Calculated results with some random noise added

1. monoclinic ZrO2, interstitial F adjacent to Ge on the Zr sublattice: approximate HSE06 (remark: Ge_Zr–F_i can rearrange into a lower defect; F_i can rearrange into a lower defect) binding energy (positive if they attract) (Ge_Zr(0) + F_i(-1) → Ge_Zr–F_i(-1)) 0.32 eV
2. 4H-SiC, Si on C's site next to interstitial O: approximate HSE06 (remark: the host may rearrange around Si_C–O_i(+4); Si_C–O_i(+4) may not be converged) binding energy (positive if they attract) (Si_C(+1) + O_i(+1) + 2 h⁺ → Si_C–O_i(+4)) 2.78 eV
3. HfO2 (Pca21), nearest-neighbour pair of Al occupying one Hf site and the Y_Hf substitutional defect: approximate HSE06 binding energy when E_F lies at the conduction band's bottom 0.16 eV
4. C-type Y2O3, vacant O site next to a V_O vacancy: approximate HSE06 Fermi-level-dependent binding energy at mid-gap -0.67 eV